Estimates, from a fitted model

ML-estimated band gap [eV]:
Hg7.125Cu0.375As4Cl6 | 1.8
LuB(SbS4)2 | 2.0
Tl6CaTe2O10 | 2.6
LiNiP0.97Se0.03O4 | 5.0
Cs0.96Rb0.04Zn2BCl2O3 | 6.3
In0.9Fe0.1Sb | 0.31
barium gallate | 5.0
NaTaGeTe5 | 0.57
RbNb3S2O12 | 3.4
PrHo2.63Er0.37S6 (P2_1/m) | 2.2
Zn0.24Ti2.76O4 | 0.43
La0.08Gd1.92FeCrO6 | 2.0
FeBr3O9 | 2.5
La2O5Se2Ti2 | 1.3
FeGa2.85Al0.15 | 0.40
SrAg0.3Li1.7SnS4 | 2.6
In0.8Tl0.67Sn0.33Se2 | 1.6
Sn0.2Te0.15Pb0.8Se0.85 | 0.11
Ga0.26In0.74As0.67Sb0.33 | 0.34
InKSi2S6 (R-3m) | 2.9
K0.06Cs1.94ZrBr6 | 3.6
Rb2BaSn0.9Ge0.1Se4 | 2.5
Sn0.81Ge0.19Se | 0.9
FeSi3.8Ge0.2P4 | 1.2